Estimates, from a fitted model

# ML-estimated formation energy [eV/at.]; ML-estimated bulk modulus B [GPa]; ML-estimated indentation hardness [HV]
monoclinic Ba2O2Fe2 (No. 12) -1.72 66 470
HgHIO -0.58 24.6 90
Ru0.5Tb0.5S1.95 (ruthenium terbium sulfide) -1.23 100 638
Zn3Bi2 intermetallic -0.02 46.4 100
NbSi1.16Cu0.84 -0.52 181 1000
NbC0.9114Hf0.0186 -0.73 286 1700
LaIrOP -2.15 125 685
YNa2KC6O15 -1.95 35.3 260
BaReC2 (barium rhenium carbide) -0.05 81 769
rhombohedral SrFeRu3 intermetallic (No. 160) 0.10 142 490
BaTl2O4 (barium thallium oxide) -1.50 111 380
Fe7O5F11 -2.24 73 460
Ta0.1Nb0.9C0.964 (tantalum niobium carbide) -0.73 306 1900
Nd0.85Pr0.15CoO2.985 (neodymium praseodymium cobalt oxide) -2.59 177 1300
ErHfTaO6 (erbium hafnium tantalum oxide) -3.61 171 772
SnGe3 (tin germanide) 0.02 68 511